compound	space group	theory	electron-phonon resistivity at 300 K [micro-ohm cm]
In$_5$Sr	No. 191	ML-r²SCAN	36.3